# Surrogate-model predictions for known or invented materials (not simulated directly)

| formula | space group | functional | plasma frequency [eV] |
|---|---|---|---|
| Zr2Zn8NiPd2Rh | Cm | ML-r²SCAN | 3.50 |
| SrTh5Sb3 | I4/mmm | ML-r²SCAN+rVV10 | 3.32 |
| Ba2In17 | Pmmn | ML-r²SCAN | 3.89 |
| RaY6GaSb2As3 | P-6 | ML-r²SCAN+rVV10 | 1.94 |